formula & space group & system & method & result \\
\hline
trigonal RaMg$_2$SbAs & P3m1 & at T = 300 K & ML-r2SCAN+rVV10 & phonon thermal conductivity of the isotopically pure crystal 4.5 W m⁻¹ K⁻¹ \\
TlMgVF6 & P3m1 & - & ML-r2SCAN+U & m$_h$* 17.8 m_e \\